Machine-learning estimates, not calculations

formula & theory & remark & result \\
\hline
trigonal TiSe2(0001) deposited on cubic CdS(100) & surrogate r2SCAN+rVV10 & this method failed a lab check: work of separation & interface separation energy 0.3 J/m^2 \\
hexagonal Y5Ge3(0001) deposited on α-Co2Si(101) & surrogate r2SCAN+rVV10 & - & interface separation energy 3.3 J/m^2 \\
P6222 NbGe2(10-10) on Pm-3m ScPt(110) & surrogate r2SCAN+rVV10 & - & interface separation energy 2.5 J/m^2 \\
orthorhombic YAlO3(100) deposited on t-HfO2(100) & surrogate r2SCAN+rVV10 & - & interface separation energy 2.4 J/m^2 \\
cubic ZrN(100) deposited on tetragonal Zr3GeO8(001) & surrogate r2SCAN+rVV10 & this method failed a lab check: work of separation & interface separation energy 2.3 J/m^2 \\
hexagonal AuSn(10-11) deposited on tetragonal BaNb7O9(001) & surrogate r2SCAN+rVV10 & - & interface separation energy 1 J/m^2 \\
tetragonal Sr4As2O(001) deposited on rhombohedral RhF3(10-14) & surrogate r2SCAN+rVV10 & - & interface separation energy 3.1 J/m^2 \\
TaN(11-20) [P-62m] deposited on cubic GeTe(100) & surrogate r2SCAN+rVV10 & this method failed a lab check: work of separation & interface separation energy 0.8 J/m^2 \\
orthorhombic AuSn4(010) deposited on hexagonal MoC(10-10) & surrogate r2SCAN+rVV10 & - & interface separation energy 2 J/m^2 \\
I4/mmm TaNi2(001) on Pnma Sr3SiO(010) & surrogate r2SCAN+rVV10 & this method failed a lab check: work of separation & interface separation energy 1.7 J/m^2 \\
P63/m Nb3S4(10-10) on Pnma SrSnO3(001) & surrogate r2SCAN+rVV10 & this method failed a lab check: work of separation & interface separation energy 1.7 J/m^2 \\
hexagonal Sr(10-10) deposited on tetragonal ScVO4(101) & surrogate r2SCAN+rVV10 & this method failed a lab check: work of separation & interface separation energy 1.7 J/m^2 \\
P6/mmm ScB2(11-20) on P42/n Ag4SiO4(111) & surrogate r2SCAN+rVV10 & this method failed a lab check: work of separation & interface separation energy 3.1 J/m^2 \\
monoclinic SrGa4O7(100) deposited on orthorhombic LaGaO3(110) & surrogate r2SCAN+rVV10 & - & interface separation energy 2.2 J/m^2 \\
Sb(0001) on SrF2(110) & surrogate r2SCAN+rVV10 & this method failed a lab check: a work of adhesion's change between two substrates & work of interfacial separation per unit area 0.2 J/m^2 \\
Pm-3m YZn(100) on I4/m Nb4N5(001) & surrogate r2SCAN+rVV10 & - & interface separation energy 3.4 J/m^2 \\
Ba(110) on WO2(100) & surrogate r2SCAN+rVV10 & this method has passed no lab check, and failed one on pairs that react & work of interfacial separation per unit area 1.6 J/m^2 \\
tetragonal Co2B(101) deposited on anti-K2NiF4-type Ca4Bi2O(001) & surrogate r2SCAN+rVV10 & this method failed a lab check: work of separation & interface separation energy 1.6 J/m^2 \\
In(101) on Si2N2O(110) & surrogate r2SCAN+rVV10 & this method failed its lab check & work of interfacial separation per unit area 1.1 J/m^2 \\
R-3m CdCl2(0001) on Fm-3m RbBr(100) & surrogate r2SCAN+rVV10 & - & interface separation energy 0.2 J/m^2 \\
orthorhombic YSi(111) deposited on cubic CeO2(111) & surrogate r2SCAN+rVV10 & this method failed a lab check: work of separation & interface separation energy 2 J/m^2 \\
Fm-3m NdSe(100) on P-6m2 NbN(10-10) & surrogate r2SCAN+rVV10 & - & interface separation energy 2.1 J/m^2 \\
cubic ThN(100) deposited on antifluorite Rh2P(110) & surrogate r2SCAN+rVV10 & - & interface separation energy 2.8 J/m^2 \\
face-centered cubic Ag(111) deposited on cubic NbN(100) & surrogate r2SCAN+rVV10 & - & interface separation energy 1.5 J/m^2 \\